# Estimates from a network trained on simulations for materials that may not exist (not simulated directly)

With an ML model of the study of a defect (r2SCAN+rVV10, against HSE06's band edges), we obtain for interstitial Au in CrAsSe [P6mm] (remark: further charges may be stable) a defect's formation energy in mid-gap, under the growth that favours it of 2.28 eV. With ML-r2SCAN with HSE06 band edges, we obtain for Hf_{Sr} in Sr2HfO4 [C2/m] (growth conditions giving the lowest defect formation energy) (remark: further charges may be stable) a formation energy with Fermi level in mid gap of -1.65 eV. With ML-r2SCAN with HSE06 band edges, we obtain for Si on Lu's site in Lu2Si2O7 [Fd-3m] (in the growth that favours it most) (remark: further charges may be stable) a formation energy with Fermi level in mid gap of 1.90 eV. With ML-r2SCAN with HSE06 band edges, we obtain for Dy_{Ca} in Ca2Ge7O16 [P-4b2] (growth conditions giving the lowest defect formation energy) (remark: further charges may be stable) a formation energy with Fermi level in mid gap of -0.58 eV. Calculations on interstitial Ag in InAs [F-43m] with an ML model of the study of a defect (r2SCAN+rVV10, against HSE06's band edges) (remark: further charges may be stable) yield a defect's formation energy in mid-gap, under the growth that favours it of 0.82 eV. With ML-r2SCAN with HSE06 band edges, we obtain for interstitial Fe in FeF3 [Cmcm] (in the growth that favours it most) (remark: further charges may be stable) a formation energy with Fermi level in mid gap of -1.00 eV. Calculations on O_{Ba} in BaO3 [P-421m] with an ML model of the study of a defect (r2SCAN, against HSE06's band edges, with one trapped carrier's self-interaction removed) (remark: further charges may be stable) yield a defect's formation energy in mid-gap, under the growth that favours it of 1.52 eV. Calculations on V_{S} in Cu2Hg3S4 [Pbcn] (growth conditions giving the lowest defect formation energy) with ML-r2SCAN with HSE06 band edges (remark: further charges may be stable) yield a formation energy with Fermi level in mid gap of 0.88 eV. Calculations on H_{i} in YAl3O6 [C2/c] with an ML model of the study of a defect (r2SCAN, against HSE06's band edges, with one trapped carrier's self-interaction removed) (remark: further charges may be stable) yield a defect's formation energy in mid-gap, under the growth that favours it of 1.24 eV. With an ML model of the study of a defect (r2SCAN, against HSE06's band edges, with one trapped carrier's self-interaction removed), we obtain for Eu_{La} in La3TaO7 [Cmcm] (remark: further charges may be stable) a defect's formation energy in mid-gap, under the growth that favours it of 0.07 eV. With ML-r2SCAN with HSE06 band edges, we obtain for Se_{Ag} in AgInSe2 [P-4m2] (growth conditions giving the lowest defect formation energy) (remark: further charges may be stable) a formation energy with Fermi level in mid gap of 1.17 eV. Calculations on Si_{N} in Mg4P6N12S [I-43m] (growth conditions giving the lowest defect formation energy) with ML-r2SCAN with HSE06 band edges (remark: further charges may be stable) yield a formation energy with Fermi level in mid gap of 6.41 eV. Calculations on Pd_{Bi} in bismutocolumbite (BiNbO4) with an ML model of the study of a defect (r2SCAN, against HSE06's band edges) (remark: further charges may be stable) yield a defect's formation energy in mid-gap, under the growth that favours it of 1.59 eV. With ML-r2SCAN+rVV10 with HSE06 band edges, we obtain for F_{Se} in CsAs2Se3 [Pnma] (growth conditions giving the lowest defect formation energy) (remark: further charges may be stable) a formation energy with Fermi level in mid gap of 0.94 eV. With ML-r2SCAN+rVV10 with HSE06 band edges, we obtain for Tl_{Ag} in Tl2AgSbS4 [Ima2] (growth conditions giving the lowest defect formation energy) (remark: further charges may be stable) a formation energy with Fermi level in mid gap of 0.31 eV. With ML-r2SCAN with HSE06 band edges, we obtain for As_{S} in Ag2GeS3 [Cmc21] (growth conditions giving the lowest defect formation energy) (remark: further charges may be stable) a formation energy with Fermi level in mid gap of 0.79 eV. Calculations on Cr on As's site in As2S3 [P21/c] (in the growth that favours it most) with ML-r2SCAN+rVV10 with HSE06 band edges (remark: further charges may be stable) yield a formation energy with Fermi level in mid gap of 1.70 eV. With ML-r2SCAN with HSE06 band edges, we obtain for Co_{Nb} in YNbSe4 [C2/c] (growth conditions giving the lowest defect formation energy) (remark: further charges may be stable) a formation energy with Fermi level in mid gap of 1.60 eV. Calculations on Li_{Sr} in SrCu2GeS4 [P3221] (growth conditions giving the lowest defect formation energy) with ML-r2SCAN with HSE06 band edges (remark: further charges may be stable) yield a formation energy with Fermi level in mid gap of 0.50 eV. Calculations on Ag vacancy in AgAuGa2S4 [I-4] (in the growth that favours it most) with ML-r2SCAN+rVV10 with HSE06 band edges (remark: further charges may be stable) yield a formation energy with Fermi level in mid gap of -0.04 eV. With ML-r2SCAN with HSE06 band edges, we obtain for Mg on Y's site in YOF [R-3m] (in the growth that favours it most) (remark: further charges may be stable) a formation energy with Fermi level in mid gap of 0.59 eV. Calculations on V_{Cd} in Cd3BeS4 [I-42m] (growth conditions giving the lowest defect formation energy) with ML-r2SCAN+rVV10 with HSE06 band edges (remark: further charges may be stable) yield a formation energy with Fermi level in mid gap of 1.73 eV. Calculations on Se_{As} in ZnSnSbAs [Cc] (growth conditions giving the lowest defect formation energy) with ML-r2SCAN+rVV10 with HSE06 band edges (remark: further charges may be stable) yield a formation energy with Fermi level in mid gap of 0.97 eV. With an ML model of the study of a defect (r2SCAN, against HSE06's band edges, with one trapped carrier's self-interaction removed), we obtain for Sn_{Ti} in La2Ti3O9 [P21] (remark: further charges may be stable) a defect's formation energy in mid-gap, under the growth that favours it of 0.33 eV.